These calculated values have been blurred a little, so none is exact

approximate HSE06 predicts that Si occupying one Ga site next to a single In vacancy in InGaZnO4 (P2/m) (an ordered alloy) (remark: Si_Ga–v_In can rearrange into a lower defect) has a -1/-2 thermodynamic level (from VBM) of 1.3 eV.

approximate r2SCAN gives Zn in interstitial configuration in charge state 0 in SiC (4H) a migration barrier (within the (0 0 1) plane) of 0.38 eV.

approximate r2SCAN predicts that Ge_Si with a neighbouring V_Si [0] in silicon has a migration enthalpy (in all three dimensions) of 0.3 eV.

approximate HSE06 predicts that a complex of a V_Ga vacancy and a F_i interstitial in alpha-GaN (remark: v_Ga–F_i(0) can rearrange into a lower defect; v_Ga–F_i can rearrange into a lower defect; F_i can rearrange into a lower defect) has a E_B (neutral) of 2.95 eV.